Surrogate-model predictions for known or invented materials (not simulated directly)

ML-DFT (r2SCAN) run on Ti4Ni2Sn3 in Amm2, orthorhombic finished: ΔEf = -0.4 eV/atom
ML-DFT (r2SCAN) run on Ca4RuCu2In in Imm2, orthorhombic finished: ΔEf = -0.1 eV/atom
ML-DFT (r2SCAN) run on YIn2Cr2O6 in C2/m, monoclinic finished: ΔEf = -2.2 eV/atom
ML-hybrid DFT (HSE06) run on LaBO3 in Pnma finished: ΔEf = -3.2 eV/atom